Estimated by a model fitted to DFT

ML-predicted r2SCAN+rVV10 predicts that TaGe2(10-10)/ZrRu(110) has a work of separation of 3.54 J/m².